Surrogate-model predictions

formula & space group & case & theory & migration barrier [eV] \\
\hline
iridium & Fm$\bar{3}$m & Ca–vacancy pair moving on the Ir sublattice, fcc & ML-estimated r2SCAN & 2.51 \\
boron nitride & P6$_3$/mmc & Cu diffusing interstitially, hexagonal, charge state +2 & ML-predicted r2SCAN & 0.29 \\
zinc telluride & F$\bar{4}$3m & P diffusing interstitially, zinc-blende, charge state 0 & estimated r2SCAN & 0.57 \\
hafnium oxide & P2$_1$/c & Au diffusing interstitially, monoclinic, charge state +1 & ML-predicted r2SCAN & 2.14 \\
silicon & Fd$\bar{3}$m & W diffusing interstitially, diamond-cubic, charge state +2 & ML-r2SCAN & 1.56 \\
SnO2 & P42/mnm & W migration by the interstitial mechanism, rutile, charge +2 & ML-estimated r2SCAN & 1.5 \\
ZrO2 & P42/nmc & Zn migration by the vacancy mechanism, tetragonal, on Zr's site, paired with a vacancy of Zr, charge -6 & ML-estimated r2SCAN & 2.56 \\
NiSi & Pnma & La migration by the vacancy mechanism, orthorhombic, on Si's site, paired with a vacancy of Si & ML-predicted r2SCAN & 2.24 \\
Ti & P63/mmc & C migration by the vacancy mechanism, hcp, on Ti's site, paired with a vacancy of Ti & surrogate r2SCAN & 1.51 \\
gallium nitride & P6$_3$mc & Mn diffusing interstitially, wurtzite, charge state +3 & ML-estimated r2SCAN & 1.38 \\
calcium fluoride & Fm$\bar{3}$m & Co diffusing interstitially, fluorite-type, charge state +3 & surrogate r2SCAN & 2.51 \\
carbon & Fd$\bar{3}$m & Ti diffusing interstitially, diamond-cubic, charge state +1 & ML-predicted HSE06 & 1.97 \\
lithium tantalate & R3c & Pt diffusing interstitially, rhombohedral, charge state 0 & surrogate r2SCAN & 1.12 \\
GaAs & F-43m & Nb migration by the vacancy mechanism, zinc-blende, on Ga's site, paired with a vacancy of Ga, charge -1 & estimated r2SCAN & 2.01 \\
SiC & P63mc & Cl migration by the vacancy mechanism, 4H, on Si's site, paired with a vacancy of Si, charge +1 & ML-predicted r2SCAN & 5.8 \\
tantalum nitride & P$\bar{6}$m2 & S–vacancy pair moving on the Ta sublattice, WC-type & ML-estimated r2SCAN & 3.72 \\
silica & P3$_2$21 & Ge diffusing interstitially, α-quartz, charge state -2 & estimated r2SCAN & 0.98 \\
germanium dioxide & P3$_1$21 & Se diffusing interstitially, α-quartz, charge state 0 & ML-r2SCAN & 0.98 \\
tin monoxide & P4/nmm & Sb diffusing interstitially, tetragonal, charge state +3 & ML-estimated HSE06 & 1.03 \\
Si3N4 & P63/m & Se migration by the interstitial mechanism, β-phase, charge +2 & estimated r2SCAN & 0.29 \\
CoSi2 & Fm-3m & He migration by the interstitial mechanism, fluorite-type & surrogate r2SCAN & 0.4 \\
boron arsenide & F$\bar{4}$3m & vanadium diffusing interstitially, zinc-blende, charge state 0 & ML-predicted r2SCAN & 2.54 \\
aluminum arsenide & F$\bar{4}$3m & N diffusing interstitially, zinc-blende, charge state -2 & surrogate HSE06 & 1.67 \\
zirconium silicate & I4$_1$/amd & Cl–vacancy pair moving on the O sublattice, zircon-type, charge state -1 & surrogate HSE06 & 4.33 \\
molybdenum & Im$\bar{3}$m & In–vacancy pair moving on the Mo sublattice, bcc & ML-predicted r2SCAN & 1.71 \\
beryllium oxide & P6$_3$mc & Pt diffusing interstitially, wurtzite, charge state 0 & ML-estimated HSE06 & 1.01 \\
Al2O3 & C2/m & Co migration by the interstitial mechanism, θ-phase, charge +1 & ML-predicted r2SCAN & 0.26 \\
zinc sulfide & F$\bar{4}$3m & Te diffusing interstitially, zinc-blende, charge state +2 & ML-estimated r2SCAN & 1 \\
germanium & Fd$\bar{3}$m & Ag diffusing interstitially, diamond-cubic, charge state 0 & ML-estimated r2SCAN & 0.24 \\
Y3Al5O12 & Ia-3d & Cr migration by the interstitial mechanism, garnet, charge +3 & ML-estimated HSE06 & 1.14 \\
lanthanum oxide & P$\bar{3}$m1 & vanadium diffusing interstitially, hexagonal, charge state +1 & estimated r2SCAN & 1.33 \\
zinc selenide & F$\bar{4}$3m & Sn diffusing interstitially, zinc-blende, charge state +1 & ML-HSE06 & 0.86 \\